A fitted model's guesses for known or invented materials

monolayer SnO on CuZn(110) / ML-r2SCAN+rVV10 with HSE06 band edges (remark: this method failed a lab check) / n-type barrier height: 1.44 eV
monolayer MoS2 on Zn(0001) / ML-r2SCAN+rVV10 with HSE06 band edges (remark: this method failed a lab check) / n-type barrier height: 0.37 eV
1L-SnSe₂/V(110) interface / ML-r2SCAN+rVV10 with HSE06 band edges (remark: this method failed a lab check) / n-type barrier height: 0.58 eV
monolayer ZrNCl on NbS2 / ML-r2SCAN+rVV10 with HSE06 band edges (remark: this method failed a lab check) / n-type barrier height: 1.65 eV
1L-α-In₂Se₃ (tetrahedral In down)/Ti₃C₂Cl₂ interface / ML-r2SCAN+rVV10 with HSE06 band edges (remark: this method failed a lab check) / n-type barrier height: 0.59 eV
monolayer GaTe on Co(10-10) / ML-r2SCAN+rVV10 with HSE06 band edges (remark: this method failed a lab check) / n-type barrier height: 0.61 eV
1L-WSi₂N₄/NiSi₂(110) interface / ML-r2SCAN+rVV10 with HSE06 band edges (remark: this method failed a lab check) / n-type barrier height: 1.58 eV
monolayer WSSe (S side down) on TiC(100) / ML-r2SCAN+rVV10 with HSE06 band edges (remark: this method failed a lab check) / n-type barrier height: 0.58 eV